{"compound": "monolayer WSSe (Se side down) on ZrSiTe", "method": "ML-r²SCAN+rVV10 with HSE06 band edges", "remark": "this method failed a lab check", "n-type barrier height [eV]": 1.62}
{"compound": "Sc3Al3Zn2Ga4", "space_group": "No. 139", "method": "ML-r²SCAN", "modulus of elasticity in shear [GPa]": 61}
{"compound": "Na2Ca3Tl2Cl10", "space_group": "Pca21", "method": "ML-r²SCAN+rVV10", "mh [m_e]": 3.7}
{"compound": "GeSe monolayer in contact with Pd (111)", "method": "ML-r²SCAN+rVV10 with HSE06 band edges", "remark": "this method failed a lab check", "n-type barrier height [eV]": 0.91}
{"compound": "Zr2MoCr3", "space_group": "R-3m", "method": "ML-optB88-vdW", "enthalpy of formation [eV atom⁻¹]": 0.01}
{"compound": "Ni6SnSbSr", "space_group": "No. 107", "method": "ML-r²SCAN", "modulus of elasticity in shear [GPa]": 45.1}
{"compound": "AlAs0.6875Sb0.3125/In0.0625Al0.9375P on In0.4375Al0.5625P(001)", "method": "ML-HSE06 + spin-orbit coupling", "remark": "this method failed a lab check", "conduction band step from AlAs0.6875Sb0.3125 to In0.0625Al0.9375P [eV]": -0.28}
{"compound": "amorphous Hf0.58Si0.31Ge0.11", "method": "ML-r²SCAN+rVV10", "remark": "a learned potential made the glass", "E [GPa]": 146}
{"compound": "TcSi3 on amorphous ZrO2 with 7 O/nm² between them", "method": "ML-r²SCAN", "remark": "a learned potential made the glass; this method failed a lab check", "metal gate effective work function [eV]": 4.00}
{"compound": "Al0.75Ga0.25Sb/Al0.5625Ga0.4375As0.5Sb0.5 on InP(001)", "method": "ML-HSE06 + spin-orbit coupling", "remark": "this method failed a lab check", "conduction band step from Al0.75Ga0.25Sb to Al0.5625Ga0.4375As0.5Sb0.5 [eV]": 0.13}
{"compound": "amorphous B0.81Ti0.19O1.59", "method": "ML-r²SCAN", "remark": "a learned potential made the glass", "low-frequency dielectric constant": 5.52}
{"compound": "Ba7In2S6F8(001) surface", "space_group": "No. 12", "system": "from the bulk band edges", "method": "ML-HSE", "ionisation energy [eV]": 5.08}